Estimated by a model fitted to DFT

1. SiC [P63mc], Co on interstitial sites in the +1 charge state, 4H: ML-predicted HSE06 migration energy 2.23 eV
2. Al2O3, Te(i), q = +6, corundum: estimated r2SCAN long-range migration barrier 4.91 eV
3. ZrO2, Zn(Zr) diffusing via V(Zr) with charge -6, monoclinic: ML-r2SCAN migration barrier 2.13 eV